molybdenum diphosphide (R3m, rhombohedral), Mo and P on each other's sites, charge: 0 by ML-r²SCAN+rVV10 => site-exchange energy for two neighboring atoms 5.5 eV
manganese (Fm-3m, cubic), dilute Cu solute by ML-DFT-r2SCAN => solution enthalpy referenced to the pure solute element 0.0 eV
HgPtTeO6 (P-31c) by ML-r²SCAN+rVV10 => electron effective mass 0.3 mₑ
C10H19F2O5P (P-1) by ML-r²SCAN+rVV10 => hole effective mass 16 mₑ
BaSnO<sub>3</sub>(100)/ZnO(10-10) by ML-r²SCAN+rVV10 with HSE06 band edges => hole barrier from the film into the substrate -0.4 eV
Co (P63/mmc), dilute In solute by ML-DFT-r2SCAN => solution enthalpy referenced to the pure solute element 1.0 eV
SiMo2O8 (P-31c), O vacancy by ML-DD-RSH-CAM (remark: further charges may be stable) => (+1/0) charge transition level above the VBM 5.0 eV
rhodium trifluoride(10-10) surface (R-3c, rhombohedral), from the bulk band edges by ML-DFT-HSE06 => ionization potential (IP) 8.9 eV